ML-HSE06 predicts that H at an interstitial site (H(i)) in F4N2O2Pd (Cmce, no. 64) (remark: further charges may be stable) has a (-/0) defect level above the top of the valence band of 2.11 eV. ML-DD-RSH-CAM gives a vacant Al site (Va(Al)) in Al15GaSe8Si8 (C2, no. 5) (remark: further charges may be stable) a (-/0) defect level above the top of the valence band of 0.88 eV. ML-r2SCAN with HSE06 band edges predicts that Sb incorporated on the Te sublattice (Sb(Te)) in CaO6TeTi (P312, no. 149) (remark: further charges may be stable) has a (-/0) defect level above the top of the valence band of 1.31 eV. ML-DD-RSH-CAM predicts that Fe incorporated on the Zn sublattice (Fe(Zn)) in AsGe2P3Zn2 (C2, no. 5) (remark: further charges may be stable) has a (-/0) defect level above the top of the valence band of 1.25 eV.